1. a-Se0.69Sb0.23Ga0.08: an ML model of a learned potential volumetric mass density 5.00 g/cm3
2. amorphous silicon strontium yttrium titanium oxynitride (Si0.68Sr0.2Y0.09Ti0.03O1.457N0.199): an ML model of a learned potential volumetric mass density 3.14 g/cm3
3. amorphous As54La38Mg8 oxynitride with 34% N: an ML model of a learned potential volumetric mass density 5.13 g/cm3
4. amorphous Ge22Ga14Si64: an ML model of a learned potential volumetric mass density 4.15 g/cm3